Surrogate-model predictions

At the estimated r²SCAN+rVV10 level, a cubic BaNbO3(111)/hexagonal InGaO3(0001) junction (remark: this method failed a lab check: work of separation) shows a work of separation of 3.14 J/m².
At the estimated r²SCAN+rVV10 level, a tetragonal Ti5Si4(101)/tetragonal PtS(101) junction (remark: this method failed a lab check: work of separation) shows a work of separation of 2.8 J/m².
According to estimated r²SCAN+rVV10, a cubic ScPd3(111)/cubic PaIr3(110) junction has a work of separation of 3.87 J/m².
According to estimated r²SCAN+rVV10, a cubic TaC(100)/rhombohedral RbSmSe2(10-14) junction (remark: this method failed a lab check: work of separation) has a work of separation of 0.82 J/m².
At the estimated r²SCAN+rVV10 level, an orthorhombic TiSi(110)/hexagonal Cd(0001) junction shows a work of separation of 1.45 J/m².
According to estimated r²SCAN+rVV10, a cubic Pd(110)/orthorhombic SrHfO3(010) junction (remark: this method failed a lab check: work of separation) has a work of separation of 1.76 J/m².
At the estimated r²SCAN+rVV10 level, a cubic ZrB12(110)/orthorhombic Rb2ZnCl4(010) junction (remark: this method failed a lab check: work of separation) shows a work of separation of 0.69 J/m².
According to estimated r²SCAN+rVV10, Cmcm ZrGe2(021) on P63/mmc TlInS2(10-12) (remark: this method failed a lab check: work of separation) has a work of separation of 0.92 J/m².
According to estimated r²SCAN+rVV10, a hexagonal Ti(10-10)/cubic NdHg(110) junction has a work of separation of 2.83 J/m².
At the estimated r²SCAN+rVV10 level, a tetragonal Ta5Si3(101)/hexagonal Pd2Si(11-21) junction shows a work of separation of 3.69 J/m².
According to estimated r²SCAN+rVV10, an orthorhombic CrB(010)/TiO2(110) (P42/mnm) junction (remark: this method failed a lab check: work of separation) has a work of separation of 2.19 J/m².
At the estimated r²SCAN+rVV10 level, a cubic TaIr3(100)/cubic NaCl(110) junction (remark: this method failed a lab check: work of separation) shows a work of separation of 0.71 J/m².
At the estimated r²SCAN+rVV10 level, Fm-3m PbF2(110) on Ama2 Sr2GeSe4(100) shows a work of separation of 0.58 J/m².
At the estimated r²SCAN+rVV10 level, a cubic VRh3(110)/cubic Y2O3(110) junction (remark: this method failed a lab check: work of separation) shows a work of separation of 2.6 J/m².
At the estimated r²SCAN+rVV10 level, an orthorhombic SrCaSi(001)/rhombohedral RbSmS2(0001) junction shows a work of separation of 0.7 J/m².
According to estimated r²SCAN+rVV10, a tetragonal Cu2ZnSnSe4(100)/cubic CeO2(110) junction has a work of separation of 0.35 J/m².